Learned estimates of DFT results for materials that may not exist.

Calculations on SrBaTe<sub>2</sub> (No. 14) with ML-r2SCAN+rVV10 yield a band-gap shift per unit pressure of -80 meV/GPa. With ML-r2SCAN, we obtain for Cs<sub>2</sub>Sr<sub>2</sub>(CO<sub>3</sub>)<sub>3</sub> (No. 199) an ω<sub>LO</sub>,max at Γ of 1526 cm^-1. Calculations on Li<sub>6</sub>Mg<sub>2</sub>Mn<sub>5</sub>O<sub>10</sub> (No. 8) with ML-r2SCAN+U yield a predicted a<sub>V</sub> (lowest direct gap) of -3.12 eV. Calculations on LaNPtCu (No. 38) with ML-r2SCAN yield a density of states at the Fermi level with spin-orbit coupling of 0.310 per eV per atom. With ML-r2SCAN+U and HSE06, we obtain for AlNiO(AsO<sub>4</sub>) (No. 2) an electronic polarizability of 9.1 Å³ per formula unit. Calculations on ZnAlAsTe (No. 160) with ML-r2SCAN+rVV10 and r2SCAN yield a longitudinal piezoelectric g constant maximised over direction of 9 mV m/N. With ML-r2SCAN, we obtain for Ni<sub>3</sub>Pd (No. 123) an elastic stiffness constant C<sub>66</sub> of 67.9 GPa. Calculations on Mg2BeUO6 (R3c) with ML-r2SCAN yield a splitting between the lowest and second-lowest conduction bands of 0.12 eV.